Crystal & Symmetry & Functional & Remark & Result \\
\hline
Cmc21 Ca3Ti2O7(110) on Pnma NdBO3(100) & - & ML-r2SCAN+rVV10 with HSE06 band edges & 4f levels left out & hole barrier from the film into the substrate 0.21 eV \\
amorphous Al0.6Sc0.4O1.5 on GaAs & - & ML-r2SCAN with hybrid band edges & a learned potential made the glass; this method failed a lab check & conduction band discontinuity (insulator relative to the semiconductor) 2.29 eV \\
PdPtSi & I-4m2 & ML-r2SCAN, quasi-harmonic to first order & - & r2SCAN-calculated average linear thermal expansivity at T = 300 K 9.4 ×10⁻⁶ K⁻¹ \\
Zn7GaAg8 & P4/nmm & ML-r²SCAN & - & intrinsic resistivity at 300 K 7.3 μΩ cm \\